ML-r²SCAN predicts that FeGeOSe in P2_1 (300 K) has a κ_ph with boundary scattering for 100 nm grains of 1.22 W/(m K).
ML-r²SCAN predicts that Nd3YSc4O12 in Pm (300 K) has a κ_ph with boundary scattering for 100 nm grains of 2.59 W/(m K).